Estimates, from a fitted model

# ML-estimated polycrystalline Young's modulus [GPa]; ML-estimated bulk modulus B [GPa]
NbYbLiRbO₅ is 120, 88
NbB₄ is 490, 259
Zr₀.₇₅Ti₀.₂₅C₀.₈₈ is 400, 214
TaDy₃Ge₂O₁₁ is 200, 169
Cu2B2Au [Cmmm] is 160, 165
Hf₀.₁₄Ti₀.₈₆ is 120, 104
Ni₀.₉₄Pd₀.₀₆ is 210, 186
RhCr is 290, 203
Ti₀.₈₁Nb₀.₁₉C is 480, 252
Ti₀.₃₆Ta₀.₄₃Nb₀.₀₅₂₅V₀.₁₅₇₅C is 503, 282
GaC₃Cl₁₂N is 10, 7.8
NbN6 is 41, 23.5
SmB₂Au₂ is 150, 148
SiP₃ is 110, 65
Ti₀.₈Ge₀.₂N is 350, 244
Rh₆CoSb₂ is 190, 193